Fm-3m Al(100) on Fm-3m RbBr(100), fit 3; ML-r²SCAN+rVV10; interface dipole 0.75 eV
Ge$_2$As$_2$Te$_5$(0001) [P-3m1]/lead zirconate (001) [Pbam]; ML-r²SCAN+rVV10; interface dipole -0.10 eV
Pm-3m TmTl(110) on P42/n Ag4SiO4(111); ML-r²SCAN+rVV10; interface dipole -0.96 eV
dicalcium silicate (010) [Pnma]/lithium telluride (111) [Fm-3m]; ML-r²SCAN+rVV10; interface dipole -0.84 eV